Estimates from a network trained on simulations.

[ML-r²SCAN+rVV10 with HSE06 band edges] Im-3m Nb(110) on F-43m GaP(110) (remark: this method failed a lab check): p-type Schottky barrier = 1.21 eV
[ML-r²SCAN+rVV10 with HSE06 band edges] cubic ScAl₃(100)/rhombohedral Zn₂SiO₄(213̄1) interface (remark: this method failed a lab check): p-type Schottky barrier = 4.13 eV
[ML-r²SCAN+rVV10 with HSE06 band edges] cubic YRh₂(111)/hexagonal BeO(101̄0) interface (remark: this method failed a lab check): p-type Schottky barrier = 5.08 eV
[ML-r²SCAN+rVV10 with HSE06 band edges] hexagonal Nb₃S₄(101̄0)/tetragonal ZnSnSb₂(100) interface (remark: this method failed a lab check): p-type Schottky barrier = 0.04 eV
[ML-r²SCAN+rVV10 with HSE06 band edges] hexagonal Tm(101̄0)/rhombohedral CaSnO₃(0001) interface (remark: this method failed a lab check; 4f levels left out): p-type Schottky barrier = 4.99 eV
[ML-r²SCAN+rVV10 with HSE06 band edges] cubic ZrRu(100)/orthorhombic BaTiO₃(010) interface (remark: this method failed a lab check): p-type Schottky barrier = 3.41 eV
[ML-r²SCAN+rVV10 with HSE06 band edges] trigonal Ta₂C(0001)/orthorhombic Ca₃SiO(110) interface (remark: this method failed a lab check): p-type Schottky barrier = -0.05 eV
[ML-r²SCAN+rVV10 with HSE06 band edges] cubic NbIr₃(100)/cubic K₂S(111) interface (remark: this method failed a lab check): p-type Schottky barrier = 3.19 eV